ML-DFT-HSE06 predicts that BaCdCuO$_3$ (100) [C2/m] (from the bulk band edges) has an ionization potential of 4.14 eV. ML-r2SCAN+rVV10 gives the TlAsS$_2$ (001) [P2$_1$/c]/TiN (100) [Fm$\bar{3}$m] interface (remark: this method failed a lab check) a work of separation of 0.73 J/m². ML-DFT-PBEsol gives Hf$_8$Mg$_7$InAu$_{32}$ [P2$_1$] a resistivity at 300 K of 33.7 μΩ cm. ML-HSE06 + spin-orbit coupling gives the In$_{0.5}$Ga$_{0.5}$As$_{0.8125}$P$_{0.1875}$/GaP$_{0.5625}$Sb$_{0.4375}$ heterojunction, pseudomorphic on InP(001) (remark: this method failed a lab check) a hole barrier from the first layer into the second of -0.32 eV. ML-r2SCAN+U gives MnNb3Hg3Mo3O20 [P21/c] a hole mass of 7.0 m_e. ML-r2SCAN+rVV10 with HSE06 band edges predicts that Cmc21 Cs2Se3(010) on R-3m CdCN2(01-12) has a valence offset (film less substrate) of 0.61 eV. ML-DD-RSH-CAM predicts that tungsten substituting for tantalum in Mg$_2$TaN$_3$ [C2/m] (remark: further charges may be stable) has a transition level above valence band (0/-1) of 2.19 eV. ML-DFT-r2SCAN predicts that amorphous Si92Ta8 oxynitride with 25% N (remark: a learned potential made the glass) has a formation energy of -2.35 eV/atom. ML-DFT-r2SCAN gives the (121) surface of Sr3CdPd2O6 [I-4] an ionization potential of 4.01 eV. ML-DFT-r2SCAN gives Fe$_{65}$Sb$_{12}$B$_{18}$W$_5$ amorphous alloy (remark: a learned potential made the glass; the modulus is about 15% above a fully relaxed glass's) a Young's modulus of 128 GPa. ML-r2SCAN+rVV10 gives Pd$_7$Rh$_2$Te$_2$ [Imm2] a formation energy of -0.13 eV/atom. ML-RPBE gives the (01-1) surface of Co9Ge8Sb2 [P-1] an adsorption energy of CH3 by RPBE of 0.71 eV.